Formula, Space group, System, Functional, Remark, Result
amorphous Si57Na20Zn13Al10 oxide, -, -, ML-r2SCAN+rVV10, a learned potential made the glass, mean cation coordination number 4.3
DyBO3, C2/c, -, ML-r2SCAN shifted to the HSE06 gap, -, α_direct at λ = 589 nm 0 per μm
potassium strontium vanadate (KSrVO4), #15, -, ML-r2SCAN shifted to the HSE06 gap, -, long-wavelength Δn 0.05
K3 Nb2 O8 Pr1, #164, -, ML-r2SCAN+U shifted to the HSE06 gap, -, refractive index perpendicular to the c axis at 589 nm 1.8
NaAg6GeF12, I-4, at 300 K, ML-r2SCAN, -, ρc_v 2.5 MJ/(m³ K)
Ag1 Co1 Ga1 Ru1, #47, -, ML-r2SCAN, -, Im(ε) at 633 nm 22
Pb9 Rb4, #11, -, ML-r2SCAN+SOC, -, valence-band spin splitting 0.0 meV
Ge2 Rb2 S5, #15, -, ML-r2SCAN, -, formation energy with SOC -0.9 eV atom⁻¹